Surrogate-model predictions for possibly hypothetical materials (not first-principles results)

| formula | symmetry | case | method | remark | ε(+/0) − E_v [eV] |
|---|---|---|---|---|---|
| BaAl₂O(BO₃)₂ | #155 | Ge atom occupying a B lattice site (Ge_B) | ML-r2SCAN with HSE06 band edges | further charges may be stable | 2.87 |
| Al₇In₃Ga₃N₁₃ | #55 | Si atom occupying an Al lattice site (Si_Al) | ML-HSE | further charges may be stable | 3.15 |
| MgCo₂Se₄ | #166 | missing Se atom (v_Se) | ML-HSE | further charges may be stable | 0.66 |
| SrSeO₃ (strontium selenite) | #11 | N atom occupying an O lattice site (N_O) | ML-HSE | further charges may be stable | 1.64 |
| CaF2 | Fm-3m | Gd on Ca's site | ML-r2SCAN with HSE06 band edges | further charges may be stable; 4f levels left out | 8.26 |
| Ba₂ZnN₂ | #139 | interstitial H atom (Hᵢ) | ML-HSE | further charges may be stable | 1.28 |
| Rb₂HgO₂ | #139 | missing O atom (v_O) | ML-DD-RSH-CAM | further charges may be stable | 2.81 |
| LaPO4 | P21/c | P on La's site | ML-r2SCAN with HSE06 band edges | further charges may be stable | 1.87 |